README: all listed values are machine-learned estimates of what the stated method would give and should not be cited as calculations or measurements. Some random noise has been added.

With estimated HSE06, the association energy (energy released on pairing, with all species neutral) for Ru at an interstitial site in the first coordination shell of Na at an interstitial site in SnO2 (P42/mnm) is 0.5 eV.
Modelling the first-neighbour pair formed by Sb on the O sublattice and Li at a site normally held by Zr in ZrO2 (P21/c) with estimated HSE06, one finds that the pair stabilization energy (energy saved by combining two neutral defects into a neutral complex) is 5.6 eV.
The pairwise binding energy that estimated HSE06 assigns to a single Zr atom replacing Ga next to the H-on-As substitution in zinc-blende GaAs (remark: all defects neutral) is about 2.18 eV.
The short answer is that the estimated HSE06 binding energy (drop in energy from two distant neutral defects to one neutral pair) for the F_O substitutional defect with Cu on the Ti sublattice as its nearest neighbour in tetragonal SrTiO3 is 3.7 eV.
Evaluating the binding energy (neutral pair relative to its separate neutral parts, positive if bound) for a single Au adatom and a single Hf adatom in adjacent positions in the monolayer MoS2 lattice with estimated HSE06 gives about 2.8 eV.
Result for a complex of Cd substituting for Hf and substitutional Se on the O site at nearest-neighbour separation in HfZrO4, estimated HSE06 level, neutral-state binding energy: 1.3 eV.
According to estimated HSE06, the pair binding energy (energy of the isolated neutral defects minus that of the neutral pair) for substitutional Cd on the Si site next to the Y_Zr substitutional defect in ZrSiO4 (I41/amd) equals -0.14 eV.
The estimated HSE06 data give the binding energy (energy released when two neutral defects form a neutral pair) for one P atom in place of a host As atom adjacent to interstitial vanadium in zinc-blende BAs as 0.6 eV.
With estimated HSE06, the defect binding energy (pair and separate parts all uncharged, positive means bound) for the 1NN complex of one vanadium atom in an interstitial position with the Au_i defect in zinc-blende GaAs is 1.0 eV.
For one W atom in an interstitial position and a single Na interstitial in adjacent positions in the hafnon, HfSiO4 lattice, estimated HSE06 gives the neutral binding energy (referenced to the two isolated neutral defects, positive if pairing is favoured) as 0.5 eV.
Here the pair dissociation energy (energy needed to split the neutral pair into isolated neutral defects) for one C atom in an interstitial position as a nearest neighbour of the B_i defect in fluorite CeO2 is given by estimated HSE06 as 3.0 eV.
Evaluating the binding energy (drop in energy from two distant neutral defects to one neutral pair) for Cr at an interstitial site captured by a vacant O site in TiO2 (I41/amd) with estimated HSE06 gives 0.5 eV.
Estimated HSE06 | the first-neighbour pair formed by the O-on-S substitution and C at an interstitial site in bulk 2H-WS2 | neutral-pair binding energy (positive when the pair is more stable than its separate neutral parts) | 1.0 eV
The estimated HSE06 result for the pair binding energy of SnO2 containing N at an interstitial site and Cd on the Sn sublattice as nearest neighbours (remark: all defects neutral) is about 2.4 eV.
The table lists the estimated HSE06 defect-pair binding energy (all species neutral, positive for attraction) for the first-neighbour pair formed by the V_Te defect and the Cr_Te substitutional defect in monolayer MoTe2 as 0.70 eV.
The predicted pair binding energy (energy of the isolated neutral defects minus that of the neutral pair) for substitutional P on the C site next to N occupying one C site in SiC (P63mc), using estimated HSE06, is 2.1 eV.
